Q: What does ML-r²SCAN+U give for MnY₄O₇ (Cmcm, no. 63)?
A: The ⟨ωph⟩ is 309 cm⁻¹.

Q: What does ML-r2SCAN give for BaSc6TiIn2Pb2 (P213)?
A: The ⟨ωph⟩ is 135 cm⁻¹.

Task: estimate the ML-r2SCAN result for La3HoSc4O12 (Pm).
Answer: ⟨ωph⟩ 318 cm⁻¹

Task: estimate the ML-r2SCAN result for RbH2PO4 (Fdd2).
Answer: ⟨ωph⟩ 724 cm⁻¹

Task: estimate the ML-r2SCAN result for NbRbGe (Pnma).
Answer: ⟨ωph⟩ 131 cm⁻¹

Task: estimate the ML-r2SCAN result for BeZn2MoO6 (R-3c).
Answer: ⟨ωph⟩ 386 cm⁻¹

Task: estimate the ML-r²SCAN+rVV10 result for Ge4H2N3O4Rb (P21/c).
Answer: ⟨ωph⟩ 590 cm⁻¹

Q: What does ML-r²SCAN+rVV10 give for Ni(HF)₂(PF₆)₂ (P1̄, no. 2)?
A: The ⟨ωph⟩ is 530 cm⁻¹.

Q: What does ML-r2SCAN give for CaGaAlSe4 (I-4)?
A: The ⟨ωph⟩ is 170 cm⁻¹.

Task: estimate the ML-r²SCAN+rVV10 result for Li₂Ga₃B₃N₁₆ (C2, no. 5).
Answer: ⟨ωph⟩ 600 cm⁻¹

Task: estimate the ML-r²SCAN+U result for Mg₂MnTiO₆ (P2₁/c, no. 14).
Answer: ⟨ωph⟩ 395 cm⁻¹

Task: estimate the ML-r²SCAN+U result for RbCo(HCO₂)₃ (C2/c, no. 15).
Answer: ⟨ωph⟩ 766 cm⁻¹